Machine-learning estimates, not calculations

At the ML-estimated HSE06 level, the nearest-neighbour pair of the K interstitial and O occupying one C site in 3C-SiC [F-43m] shows a binding energy (positive if they attract) (between neutral defects) of -0.02 eV.